Machine-learning estimates, not calculations

## Si (Fd-3m), Lu(Si) diffusing via V(Si) [+1], diamond-cubic
surrogate HSE06 results
activation energy for migration: 2.53 eV

## SiC (P63mc), Ru_int^+3, 4H
ML-estimated r2SCAN results
migration barrier: 2.92 eV

## CdTe (F-43m), migration of interstitial Mn, zinc-blende, charge +2
ML-estimated r2SCAN results
kinetic barrier to long-range diffusion: 0.56 eV

## zinc-blende ZnSe, As on Se moving with a neighbouring V_Se with charge 0
estimated r2SCAN results
energy barrier for diffusion (excluding formation): 1.94 eV

## YF3 (Pnma), migration of interstitial As, orthorhombic, charge -1
surrogate r2SCAN results
long-range migration barrier: 0.57 eV

## ZnS (F-43m), migration of interstitial As, zinc-blende, charge +3
ML-estimated r2SCAN results
rate-limiting migration barrier: 1.18 eV

## LaAlO3 (R-3c), As_i [+5], rhombohedral
ML-HSE06 results
migration energy: 2.77 eV

## GeO2 (P42/mnm), Ge-site Mn with an adjacent Ge vacancy in charge state -4, rutile
ML-r2SCAN results
diffusion barrier: 2.86 eV

## diamond, Be in interstitial configuration in charge state 0
ML-estimated r2SCAN results
hopping barrier for long-range diffusion: 1.92 eV

## bulk hexagonal BN, mobile interstitial Co with charge 0
surrogate r2SCAN results
migration barrier: 0.17 eV

## GaN, +1 state of Ru_i, wurtzite
ML-estimated r2SCAN results
hopping barrier for long-range diffusion: 1.22 eV

## zinc-blende GaSb, mobile interstitial Co carrying total charge +1
ML-r2SCAN results
activation energy for migration: 0.45 eV